Estimates, from a fitted model

# ML-estimated microhardness [gigapascals]; ML-estimated formation enthalpy per atom [eV atom⁻¹]
ZrTaNb 3.24 -0.05
Pd0.46Co0.54 1.92 -0.03
Li0.018Sb1.02Ag0.012Pd0.96Pt0.02S0.02Se0.94 4.26 -0.45
In2Te4Fe 1.70 -0.33
La0.81Ti0.19 (R-3m) 0.70 -0.02
Bi2.92Pb0.02Te0.9999O0.0101Se1.73S0.32 0.95 -0.27
Ag23C6 2.02 0.49
H3AsO3 1.39 -1.10
Y0.7Al0.3Se 3.51 -1.83
Y6MgFe2Ag7Ge4 4.93 -0.48
Gd3Sc2Fe3O12 9.5 -3.07
Sc2O 6.8 -2.23
Tl9FeSe6 0.70 -0.35
CrIrTe 4.38 -0.26
HoO12 2.04 -0.53
Fe2S3 3.01 -0.54